These calculated values have been blurred a little, so none is exact

formula, space group, system, functional, remark, result
ordered Hf0.5Zr0.5O2, Pc, "titanium–lanthanum defect pair (Ti(Hf)–La(Zr)), ordered alloy", approximate DFT-HSE06, -, (-1/-2) level relative to the valence band maximum 4.42 eV
monoclinic hafnium dioxide, -, scandium–scandium defect pair (Sc(Hf)–Sc(Hf)), approximate DFT-HSE06, -, (0/-2) level relative to the valence band maximum 1.69 eV
2H-aluminum nitride, -, lithium–gallium defect pair (Li(Al)–Ga(Al)), approximate DFT-HSE06, -, (-1/-2) level relative to the valence band maximum 1.48 eV
monoclinic ZrO2, P21/c, Cl on O's site next to Nb on Zr's site, approximate DFT-HSE06, -, (+1/0) level relative to the valence band maximum 3.95 eV
α-quartz germanium oxide, P3121, nitrogen–fluorine defect pair (N(O)–F(O)), approximate DFT-HSE06, F_O–N_O(+1) has rearranged away from the named sites; F_O–N_O(0) has rearranged away from the named sites, (+1/0) level relative to the valence band maximum 0.99 eV
cubic Y2O3, Ia-3, vacancy of Y next to interstitial H, approximate DFT-HSE06, the host may rearrange around v_Y–H_i(+2); the host may rearrange around v_Y–H_i(+1), (+2/+1) level relative to the valence band maximum 0.94 eV
alpha-aluminium oxide, R-3c, vacancy–nitrogen defect pair (V(O)–N(O)), approximate DFT-HSE06, -, (+4/+3) level relative to the valence band maximum 0.34 eV